Compound, Space group, System, Method, Remark, Result
Ba2Sr2Ca4MgS9, P-4m2, T = 300 K, ML-r²SCAN+rVV10, -, phonon thermal conductivity of the isotopically pure crystal 4.8 W m-1 K-1
a-Zn0.43Sn0.31In0.26Ox, -, -, ML-r²SCAN, a learned potential made the glass, static relative permittivity 15.1